Output of a DFT surrogate for known or invented materials (not first-principles results)

ML-r2SCAN with HSE06's shift run on amorphous Sb15Te51Ge34 (remark: a learned potential made the glass; this method failed a lab check) finished: predicted Tauc band gap = 0.4 eV
ML-r2SCAN with HSE06's shift run on amorphous Ti42Ta39Sc10Zr9 oxide (remark: a learned potential made the glass; this method failed a lab check) finished: predicted Tauc band gap = 4.3 eV
ML-r2SCAN with HSE06's shift run on amorphous Ta₁₈.₃Al₁₄.₄O₆₇.₃ (remark: a learned potential made the glass; this method failed a lab check) finished: predicted Tauc band gap = 4.9 eV
ML-r2SCAN with HSE06's shift run on amorphous Sn₂₆In₅.₅Si₂.₇O₆₅.₈ (remark: a learned potential made the glass; this method failed a lab check) finished: predicted Tauc band gap = 2.3 eV
ML-r2SCAN with HSE06's shift run on amorphous Al56Hf35Bi9 oxide (remark: a learned potential made the glass; this method failed a lab check) finished: predicted Tauc band gap = 4.7 eV
ML-r2SCAN with HSE06's shift run on amorphous Zn₂₆.₈W₆.₈Ge₆.₄O₆₀ (remark: a learned potential made the glass; this method failed a lab check) finished: predicted Tauc band gap = 3.7 eV
ML-r2SCAN with HSE06's shift run on amorphous Al₂₂.₈Hf₁₁.₆Mg₅.₆O₅₄N₆ (remark: a learned potential made the glass; this method failed a lab check) finished: predicted Tauc band gap = 4.9 eV
ML-r2SCAN with HSE06's shift run on amorphous Y51Zr29Lu11Zn9 oxide (remark: a learned potential made the glass; this method failed a lab check) finished: predicted Tauc band gap = 5.1 eV
ML-r2SCAN with HSE06's shift run on amorphous Si8Y10Te56Se26 (remark: a learned potential made the glass; this method failed a lab check) finished: predicted Tauc band gap = 0.9 eV
ML-r2SCAN with HSE06's shift run on amorphous La₁₉.₂Al₁₂.₄P₆O₆₂.₄ (remark: a learned potential made the glass; this method failed a lab check) finished: predicted Tauc band gap = 5.9 eV
ML-r2SCAN with HSE06's shift run on amorphous antimony-tellurium-selenium-sulfur (26 at.% Sb, 54 at.% Te, 7 at.% Se and 13 at.% S) (remark: a learned potential made the glass; this method failed a lab check) finished: predicted Tauc band gap = 0.7 eV
ML-r2SCAN with HSE06's shift run on amorphous iron-silver (77 at.% Fe and 23 at.% Ag) (remark: a learned potential made the glass; this method failed a lab check) finished: predicted Tauc band gap = 2.5 eV
ML-r2SCAN with HSE06's shift run on amorphous La54Al38Mg8 oxide (remark: a learned potential made the glass; this method failed a lab check) finished: predicted Tauc band gap = 5.5 eV
ML-r2SCAN with HSE06's shift run on amorphous Ti48B39Pb13 oxide (remark: a learned potential made the glass; this method failed a lab check) finished: predicted Tauc band gap = 4.0 eV
ML-r2SCAN with HSE06's shift run on amorphous Ca₄₀.₅Zn₉.₅O₅₀ (remark: a learned potential made the glass; this method failed a lab check) finished: predicted Tauc band gap = 3.8 eV
ML-r2SCAN with HSE06's shift run on amorphous arsenic-tellurium-selenium (41 at.% As, 37 at.% Te and 22 at.% Se) (remark: a learned potential made the glass; this method failed a lab check) finished: predicted Tauc band gap = 0.9 eV
ML-r2SCAN with HSE06's shift run on amorphous K51B35Ta14 oxide (remark: a learned potential made the glass; this method failed a lab check) finished: predicted Tauc band gap = 5.3 eV
ML-r2SCAN with HSE06's shift run on amorphous hafnium-antimony-selenium (19 at.% Hf, 22 at.% Sb and 59 at.% Se) (remark: a learned potential made the glass; this method failed a lab check) finished: predicted Tauc band gap = 1.6 eV
ML-r2SCAN with HSE06's shift run on amorphous Ti₁₁.₄Hf₈.₃La₇P₆.₇O₆₆.₆ (remark: a learned potential made the glass; this method failed a lab check) finished: predicted Tauc band gap = 4.4 eV
ML-r2SCAN with HSE06's shift run on a-BSiOxNy (B:Si = 59:41, O:N = 93:7) (remark: a learned potential made the glass; this method failed a lab check) finished: predicted Tauc band gap = 6.5 eV
ML-r2SCAN with HSE06's shift run on amorphous La₁₈.₅Al₁₇.₇Hf₃.₁O₆₀.₆ (remark: a learned potential made the glass; this method failed a lab check) finished: predicted Tauc band gap = 5.6 eV
ML-r2SCAN with HSE06's shift run on amorphous Al₂₀.₉Si₁₃.₈Ba₄.₇O₅₃.₈N₆.₇ (remark: a learned potential made the glass; this method failed a lab check) finished: predicted Tauc band gap = 5.6 eV
ML-r2SCAN with HSE06's shift run on amorphous silicon-arsenic-antimony-selenium (11 at.% Si, 45 at.% As, 19 at.% Sb and 25 at.% Se) (remark: a learned potential made the glass; this method failed a lab check) finished: predicted Tauc band gap = 0.8 eV
ML-r2SCAN with HSE06's shift run on amorphous Ti46Ni41Si13 oxide (remark: a learned potential made the glass; this method failed a lab check) finished: predicted Tauc band gap = 4.0 eV